According to ML-r²SCAN, Cs3AlO3 in C2/m has a formation energy of -2.09 eV atom⁻¹.
At the ML-r2SCAN+rVV10 level, As<sub>7</sub>S<sub>26</sub>Sb<sub>48</sub>Te<sub>19</sub> glass (remark: a learned potential made the glass) shows a Young modulus of 23.2 GPa.